Surrogate-model predictions

Formula	Space group	Case	Functional	Remark	Result
wurtzite gallium nitride	No. 186	Hf_Ga–W_Ga	ML-predicted DFT-HSE06	shallow levels aren't counted	charge-state transition level (4+/3+) under the CBM 2.49 eV
wurtzite AlN	P63mc	Sb on Al's site next to Sc on Al's site	surrogate DFT-HSE06	shallow levels aren't counted	charge-state transition level (+/0) under the CBM 2.08 eV
4H-silicon carbide	-	N_Si–Hᵢ	ML-DFT-HSE06	shallow levels aren't counted	charge-state transition level (0/−) under the CBM 0.21 eV
cubic calcium fluoride	-	Zr_Ca–Fᵢ	ML-estimated DFT-HSE06	shallow levels aren't counted	charge-state transition level (0/−) under the CBM 1.19 eV
3C-gallium phosphide	-	Mg_Ga–Mo_Ga	ML-predicted DFT-HSE06	shallow levels aren't counted	charge-state transition level (0/−) under the CBM 0.76 eV
diamond (carbon)	-	P_C–Beᵢ	ML-estimated DFT-HSE06	shallow levels aren't counted	charge-state transition level (−/2−) under the CBM 0.01 eV
Si2N2O	Cmc21	Al on Si's site next to Mo on Si's site	estimated DFT-HSE06	shallow levels aren't counted	charge-state transition level (0/−) under the CBM 3.46 eV
InGaZnO₄ (IGZO)	No. 10	Mn_Zn–Oᵢ, alloy in an ordered configuration	surrogate DFT-HSE06	shallow levels aren't counted	charge-state transition level (0/2−) under the CBM 0.18 eV
zincite (zinc oxide)	-	Ca_Zn–Te_O	ML-estimated DFT-HSE06	shallow levels aren't counted	charge-state transition level (3+/2+) under the CBM 2.44 eV
cubic gallium arsenide	-	Ti_Ga–Cuᵢ	ML-DFT-HSE06	shallow levels aren't counted	charge-state transition level (2+/+) under the CBM 1.03 eV
α-alumina	No. 167	Te_O–Cuᵢ	ML-estimated DFT-HSE06	shallow levels aren't counted	charge-state transition level (2+/+) under the CBM 5.22 eV
β-silicon nitride	No. 176	S_N–V_Si	ML-predicted DFT-HSE06	shallow levels aren't counted	charge-state transition level (2−/3−) under the CBM 2.81 eV
β-gallium oxide	No. 12	P_O–Hᵢ	estimated DFT-HSE06	shallow levels aren't counted	charge-state transition level (2+/0) under the CBM 2.12 eV
monoclinic zirconia	No. 14	V_Zr–Coᵢ	estimated DFT-HSE06	shallow levels aren't counted	charge-state transition level (−/2−) under the CBM 2.98 eV
bixbyite In2O3	Ia-3	As on In's site next to Mo on In's site	estimated DFT-HSE06	shallow levels aren't counted	charge-state transition level (2+/+) under the CBM 0.16 eV
HfZrO₄ (HZO)	No. 7	Sc_Zr–W_Zr, alloy in an ordered configuration	estimated DFT-HSE06	shallow levels aren't counted	charge-state transition level (2+/+) under the CBM 5.14 eV
HfO2	Pca21	Al on Hf's site next to Se on O's site	estimated DFT-HSE06	shallow levels aren't counted	charge-state transition level (5+/3+) under the CBM 4.92 eV
zinc-blende SiGe	F-43m	C on Si's site next to O on Si's site, an ordered alloy	ML-estimated DFT-HSE06	shallow levels aren't counted	charge-state transition level (2+/+) under the CBM 0.99 eV
ceria (CeO2)	Fm-3m	F on O's site next to N on O's site	ML-DFT-HSE06	shallow levels aren't counted	charge-state transition level (5+/3+) under the CBM 2.12 eV
2H-MoS2	P63/mmc	Ti on Mo's site next to Ti on Mo's site	estimated DFT-HSE06	shallow levels aren't counted	charge-state transition level (2−/3−) under the CBM 0.18 eV
zinc-blende ZnTe	-	Mn_Zn–W_Zn	estimated DFT-HSE06	shallow levels aren't counted	charge-state transition level (2+/+) under the CBM 1.85 eV
diamond cubic silicon	-	O_Si–Niᵢ	ML-predicted DFT-HSE06	shallow levels aren't counted	charge-state transition level (0/−) under the CBM 0.16 eV
anatase TiO2	I41/amd	Se on O's site next to a vacancy of O	ML-predicted DFT-HSE06	shallow levels aren't counted	charge-state transition level (8+/6+) under the CBM 2.47 eV
rutile tin dioxide	No. 136	F_O–Mnᵢ	surrogate DFT-HSE06	shallow levels aren't counted	charge-state transition level (3+/2+) under the CBM 1.14 eV